Machine-learning estimates, not calculations

Task: estimate the surrogate HSE06 result for Ca on Zr's site next to interstitial Mn in monoclinic ZrO2.
Answer: energy released by the reaction Ca_Zr(-2) + Mn_i(+1) → Ca_Zr–Mn_i(-1) 0.82 eV

Task: estimate the ML-predicted HSE06 result for Ca at a site normally held by La paired with Cl on the O sublattice at nearest-neighbour distance in hexagonal La2O3.
Answer: binding energy associated with Ca_La(0) + Cl_O(+3) → Ca_La–Cl_O(+3) 0.77 eV

Q: What does ML-predicted HSE06 give for Pt on C's site next to interstitial Li in diamond?
A: The binding energy (positive if they attract) (Pt_C(-1) + Li_i(+1) → Pt_C–Li_i(0)) is 2.95 eV.

Task: estimate the surrogate HSE06 result for Ta substituting for Hf and Be occupying one Hf site on neighbouring sites in monoclinic HfO2.
Answer: binding energy (positive if they attract) (between neutral defects) 3.62 eV

Q: What does ML-HSE06 give for substitutional Lu on the Si sublattice beside B in place of one Si atom in diamond cubic Si (Fd-3m)?
A: The binding energy (positive if they attract) (B_Si(-1) + Lu_Si(0) → B_Si–Lu_Si(-1)) is 0.57 eV.

Q: What does ML-predicted HSE06 give for the first-neighbour pair formed by the K_i defect and substitutional Ag on the Si site in zinc-blende SiC?
A: The binding energy (Fermi level at the conduction band's bottom) is 2.02 eV.

Task: estimate the ML-HSE06 result for Y substituting for In adjacent to K substituting for In in In0.5Ga0.5As, with In and Ga in alternate (001) planes (the real alloy is mostly random).
Answer: complex binding energy with E_F at mid-gap -0.06 eV

Task: estimate the estimated HSE06 result for the nearest-neighbour pair of Mn at a site normally held by Al and an interstitial H atom in wurtzite AlN (P63mc).
Answer: association energy for Mn_Al(-1) + H_i(-1) → Mn_Al–H_i(-2) -0.38 eV

Task: estimate the surrogate HSE06 result for C on the Ge sublattice directly beside the Cl_i defect in germanium.
Answer: binding energy with the Fermi level at the conduction band's bottom 0.55 eV

Task: estimate the ML-estimated HSE06 result for substitutional Be on the Zn sublattice beside B in place of one Zn atom in ZnTe (F-43m).
Answer: pair binding energy (B_Zn(-1) + Be_Zn(0) → B_Zn–Be_Zn(-1)) 0.04 eV

Q: What does ML-estimated HSE06 give for the complex formed by substitutional Ti on the Si site and an interstitial vanadium atom in β-silicon nitride?
A: The binding energy (positive if they attract) (Ti_Si(0) + vanadium_i(+1) → Ti_Si–vanadium_i(+1)) is 0.92 eV.

Task: estimate the surrogate HSE06 result for Te on the O site paired with a K interstitial in wurtzite ZnO.
Answer: reaction energy gain for Te_O(0) + K_i(+1) → Te_O–K_i(+1) 0.21 eV

Task: estimate the ML-predicted HSE06 result for a nearest-neighbor pair of a nitrogen interstitial and hafnium substituting for molybdenum in bulk 2H-MoS2.
Answer: binding energy associated with Hf_Mo(-2) + N_i(+1) → Hf_Mo–N_i(-1) 1.43 eV

Q: What does ML-predicted HSE06 give for Mo occupying one B site adjacent to the H interstitial in cubic BN?
A: The pair binding energy for a Fermi level at the valence band's top is -1.41 eV.

Q: What does ML-estimated HSE06 give for tantalum replacing a germanium atom beside tin at a germanium site in zinc-blende SiGe (F-43m) (an ordered alloy)?
A: The charge-neutral pair binding energy is 0.03 eV.

Q: What does ML-HSE06 give for Mo occupying one Ga site paired with an extra Ga atom between lattice sites at nearest-neighbour distance in monoclinic Ga2O3?
A: The pair binding energy at total charge -1 is 0.8 eV.

Task: estimate the estimated HSE06 result for a single Zr interstitial paired with a single O atom replacing Zr at nearest-neighbour distance in HfZrO4 (Pc) (an ordered alloy).
Answer: binding energy evaluated at the host's own trapped hole's level 0.21 eV

Q: What does surrogate HSE06 give for an interstitial C atom directly beside the Ca-on-Ga substitution in zinc-blende GaAs?
A: The binding energy for E_F pinned at the conduction band's bottom is 0.14 eV.

Task: estimate the ML-HSE06 result for substitutional Sn on the Si site with the Si monovacancy as its nearest neighbour in HfSiO4 (I41/amd).
Answer: binding energy (positive if they attract) (Sn_Si(-2) + v_Si(-4) → Sn_Si–v_Si(-6)) -1.56 eV

Q: What does estimated HSE06 give for Al on Ga's site next to La on Ga's site in wurtzite GaN?
A: The binding energy for all-neutral constituents is 0.07 eV.

Task: estimate the ML-HSE06 result for an Ag atom occupying a Si site next to a vacant O site in alpha-quartz SiO2.
Answer: equilibrium binding energy at mid-gap 4.37 eV

Q: What does ML-estimated DFT-HSE06 give for an arsenic-on-oxygen substitution neighboring vanadium at an interstitial site in alpha-Al₂O₃ (No. 167)?
A: The pairing energy for E_F at the VBM (> 0 is attractive) is -3.01 eV.

Q: What does ML-predicted HSE06 give for the C_In substitutional defect immediately neighbouring Ge on the In sublattice in bixbyite In2O3 (Ia-3)?
A: The energy gain upon C_In(+1) + Ge_In(+1) + e⁻ → C_In–Ge_In(+1) is 0.37 eV.

Q: What does surrogate HSE06 give for the Zn_Ga-Li_i complex in zinc-blende GaP (F-43m)?
A: The stabilization energy of the pair in Zn_Ga(-1) + Li_i(+1) → Zn_Ga–Li_i(0) is 0.51 eV.